# A fitted model's guesses for materials that may not exist

ML-r2SCAN+rVV10 with HSE06 band edges gives orthorhombic InGaN₂ (100) [wurtzite (11-20)] grown on orthorhombic Sr₃P₄ (010) a valence band offset of InGaN₂ with respect to Sr₃P₄ of -0.9 eV.
ML-r2SCAN+rVV10 with HSE06 band edges gives rhombohedral GST124 (0001) grown on tetragonal cobalt(II) fluoride (100), coincidence cell 2 a valence band offset of GeSb₂Te₄ with respect to CoF₂ of 3.2 eV.
ML-r2SCAN+rVV10 with HSE06 band edges gives cubic magnesium oxide (100) grown on tetragonal copper indium diselenide (110), coincidence cell 2 a valence band offset of MgO with respect to CuInSe₂ of -1.6 eV.
ML-r2SCAN+rVV10 with HSE06 band edges predicts that tetragonal magnesium germanium phosphide (001) grown on cubic barium stannate (100), coincidence cell 2 has a valence band offset of MgGeP₂ with respect to BaSnO₃ of 2.4 eV.
ML-r2SCAN+rVV10 with HSE06 band edges predicts that I-42d MgGeAs2(001) on P3121 Se(10-10) has a valence band offset of MgGeAs₂ with respect to Se of -0.1 eV.
ML-r2SCAN+rVV10 with HSE06 band edges gives cubic magnesium stannide (111) grown on tetragonal AlGaAs₂ (112) [zincblende (110)] a valence band offset of Mg₂Sn with respect to AlGaAs₂ of 0.9 eV.
ML-r2SCAN+rVV10 with HSE06 band edges predicts that cubic potassium chloride (100) grown on cubic calcium fluoride (111) has a valence band offset of KCl with respect to CaF₂ of 2.1 eV.
ML-r2SCAN+rVV10 with HSE06 band edges gives cubic gallium nitride (110) grown on hexagonal lithium phosphide (0001) a valence band offset of GaN with respect to Li₃P of -1.3 eV.
ML-r2SCAN+rVV10 with HSE06 band edges gives P-43m Cu3TaSe4(110) on Im-3 CoSb3(110) a valence band offset of Cu₃TaSe₄ with respect to CoSb₃ of -0.9 eV.
ML-r2SCAN+rVV10 with HSE06 band edges predicts that trigonal SrMg₂Sb₂ (0001) grown on titanium dioxide (101) (P4₂/mnm) has a valence band offset of SrMg₂Sb₂ with respect to TiO₂ of 3.0 eV.
ML-r2SCAN+rVV10 with HSE06 band edges gives cubic magnesium selenide (100) grown on tetragonal CZTSe (001) a valence band offset of MgSe with respect to Cu₂ZnSnSe₄ of -0.9 eV.
ML-r2SCAN+rVV10 with HSE06 band edges gives monoclinic tantalum pentoxide (110) grown on rhombohedral CuRhO₂ (01-12) a valence band offset of Ta₂O₅ with respect to CuRhO₂ of -1.8 eV.
ML-r2SCAN+rVV10 with HSE06 band edges gives cubic boron phosphide (100) grown on hexagonal gadolinium aluminate (10-10) (remark: 4f levels left out) a valence band offset of BP with respect to GdAlO₃ of 3.4 eV.
ML-r2SCAN+rVV10 with HSE06 band edges gives trigonal aluminum phosphate (0001) grown on orthorhombic yttrium scandate (110), coincidence cell 4 a valence band offset of AlPO₄ with respect to YScO₃ of -1.8 eV.
ML-r2SCAN+rVV10 with HSE06 band edges predicts that orthorhombic SrCaSi (100) grown on cubic barium telluride (100) has a valence band offset of SrCaSi with respect to BaTe of 1.6 eV.
ML-r2SCAN+rVV10 with HSE06 band edges predicts that tetragonal CaGeN₂ (110) grown on orthorhombic K₂PtS₂ (011) has a valence band offset of CaGeN₂ with respect to K₂PtS₂ of -0.2 eV.
ML-r2SCAN+rVV10 with HSE06 band edges predicts that P4/mmm K2PtCl4(001) on P-1 HfZrO4(001) [baddeleyite (001)], fit 2 has a valence band offset of K₂PtCl₄ with respect to HfZrO₄ of 3.2 eV.
ML-r2SCAN+rVV10 with HSE06 band edges predicts that tetragonal hafnium silicate (100) grown on rhombohedral alumina (01-12) has a valence band offset of HfSiO₄ with respect to Al₂O₃ of -0.4 eV.
ML-r2SCAN+rVV10 with HSE06 band edges predicts that I4/mmm Sr2ZnN2(110) on Pc Ag2ZnSiO4(010) has a valence band offset of Sr₂ZnN₂ with respect to Ag₂ZnSiO₄ of 1.3 eV.
ML-r2SCAN+rVV10 with HSE06 band edges predicts that cubic rubidium hydride (110) grown on rhombohedral sodium lutetium sulfide (10-14) has a valence band offset of RbH with respect to NaLuS₂ of -0.6 eV.
ML-r2SCAN+rVV10 with HSE06 band edges predicts that trigonal lanthanum oxyselenide (01-11) grown on cubic boron phosphide (100) has a valence band offset of La₂O₂Se with respect to BP of -1.5 eV.
ML-r2SCAN+rVV10 with HSE06 band edges predicts that tetragonal Si₃Ge (210) [diamond structure (310)] grown on cubic gallium phosphide (110) has a valence band offset of Si₃Ge with respect to GaP of 0.6 eV.
ML-r2SCAN+rVV10 with HSE06 band edges predicts that tetragonal Hg₂GeSe₄ (001) grown on cubic copper niobium sulfide (110) has a valence band offset of Hg₂GeSe₄ with respect to Cu₃NbS₄ of -0.3 eV.
ML-r2SCAN+rVV10 with HSE06 band edges gives cubic sodium chloride (110) grown on cubic rubidium selenide (111) a valence band offset of NaCl with respect to Rb₂Se of -3.2 eV.
ML-r2SCAN+rVV10 with HSE06 band edges predicts that cubic boron phosphide (110) grown on tetragonal gold(I) bromide (001), coincidence cell 2 has a valence band offset of BP with respect to AuBr of -0.1 eV.
ML-r2SCAN+rVV10 with HSE06 band edges gives tetragonal barium orthoplumbate (001) grown on rhombohedral bismuth telluride (0001) a valence band offset of Ba₂PbO₄ with respect to Bi₂Te₃ of -0.7 eV.
ML-r2SCAN+rVV10 with HSE06 band edges predicts that tetragonal hafnium oxide (001) grown on trigonal SrZn₂As₂ (0001) has a valence band offset of HfO₂ with respect to SrZn₂As₂ of -4.6 eV.
ML-r2SCAN+rVV10 with HSE06 band edges gives rhombohedral germanium telluride (11-20) grown on cubic copper(I) chloride (110) a valence band offset of GeTe with respect to CuCl of 0.7 eV.
ML-r2SCAN+rVV10 with HSE06 band edges gives Fd-3m La2Hf2O7(110) on C2/c Ta2O5(110) a valence band offset of La₂Hf₂O₇ with respect to Ta₂O₅ of -0.2 eV.
ML-r2SCAN+rVV10 with HSE06 band edges predicts that tetragonal copper indium sulfide (110) grown on cubic iridium triphosphide (110) has a valence band offset of CuInS₂ with respect to IrP₃ of -1.3 eV.
ML-r2SCAN+rVV10 with HSE06 band edges gives orthorhombic silicon diselenide (010) grown on cubic silicon (111), coincidence cell 2 a valence band offset of SiSe₂ with respect to Si of -1.3 eV.
ML-r2SCAN+rVV10 with HSE06 band edges gives monoclinic indium niobate (110) grown on cubic gallium antimonide (110) a valence band offset of InNbO₄ with respect to GaSb of -3.6 eV.